A fitted model's guesses for real and hypothetical materials (not simulated directly):

compound  symmetry  method  direct absorption onset at α = 10 μm⁻¹ [eV]
Np2BiRb3O9  P-3m1  ML-r²SCAN shifted to the HSE06 gap  3.0
K4AsBr  I41/amd  ML-r²SCAN+rVV10 shifted to the HSE06 gap  2.4